| formula | functional | remark | electron barrier from the first layer into the second [eV] |
|---|---|---|---|
| Cd0.5Zn0.5Se/Al0.4375In0.5625As heterojunction, strained to In0.625Al0.375As (001) | ML-HSE06 + SOC | this method failed a lab check | 0.20 |
| In0.125Al0.3125Ga0.5625As0.375P0.625/In0.75Al0.125Ga0.125P on AlP(110) | ML-HSE06 + SOC | this method failed a lab check | -0.20 |